Approximate values from a learned model for real and hypothetical materials (not calculations):

InAl$_{26}$P$_{27}$ (space group F$\bar{4}$3m)
functional: ML-r²SCAN
lattice contribution to the thermal conductivity at 300 K (directional average, single isotope per element, r2SCAN + BTE): 48 W m-1 K-1